Rough figures, taken from calculations and perturbed at random.

Turning to a vertical ZrS3/WSe2 heterostructure of monolayers, the approximate r2SCAN+rVV10 with HSE06 band edges Ec(top layer) - Ec(bottom layer) amounts to about -1.34 eV.
For the segregation energy from bulk Si of Pb in place of Ge or Si at the interface of Ge on Si(001) (1.69×10¹⁴ per cm²), approximate HSE06 yields about -0.08 eV.
For tetragonal SnO2 (100) covered by cubic MgAl2O4 (110), the approximate r2SCAN+rVV10 with HSE06 band edges Ev(film) - Ev(substrate) is 0.43 eV.
The (-/2-) thermodynamic transition level above the valence band edge for a carbon–sulfur defect pair (CO–SO) in α-quartz silica (remark: C_O–S_O(-1) has rearranged away from the named sites; C_O–S_O(-2) has rearranged away from the named sites), according to approximate HSE06, is 4.51 eV.
Q: What is the approximate HSE06 metastable (0/-) thermodynamic transition level below the conduction band edge for a fluorine–oxygen defect pair (F_{O}–O_{i}) in hexagonal lanthanum oxide (#164) (remark: the host may rearrange around F_O–O_i(0); F_O–O_i(-1) has rearranged away from the named sites)? A: about 4.4 eV.
For reference, the approximate HSE06 3D migration barrier for Pd_{i} migration in anatase titanium dioxide (#141, +2 charge state) is about 0.9 eV.
Modelling a substitutional Al impurity (Ge or Si site) at the Si0.5Ge0.5-on-Si(110) interface (1.19×10¹⁴ per cm²) (remark: the alloy is an ordered stand-in) with approximate r2SCAN, one finds that the energy on the substitutional site in the fifth atomic layer of Si relative to the main interface site is about 0.34 eV.
The value we adopt for the approximate HSE06 association energy (neutral defects, positive = bound) of a vacancy of Be next to a vacancy of O in wurtzite BeO (P63mc) is about 7.74 eV.
Within approximate HSE06, the association energy (Fermi energy at the valence band edge, positive = bound) for Cu on Zn's site next to a vacancy of Zn in wurtzite ZnO (P63mc) comes to about 0.06 eV.
[approximate HSE06 + spin-orbit coupling] The Ec(second layer) - Ec(first layer) for the In0.1875Al0.125Ga0.6875N–GaN heterointerface, coherently strained to (10−10)-oriented GaN is about 0.45 eV.
Applied to the AlSn–a-Al2O3 interface (remark: a learned potential made the glass), approximate r2SCAN gives the rigid work of separation as 1.5 J m-2.
The (2+/+) thermodynamic transition level below the conduction band edge obtained with approximate HSE06 for a strontium–yttrium defect pair (SrHf–YHf) in ferroelectric orthorhombic hafnium oxide (remark: the host may rearrange around Sr_Hf–Y_Hf(+2); the host may rearrange around Sr_Hf–Y_Hf(+1)) is 5.66 eV.
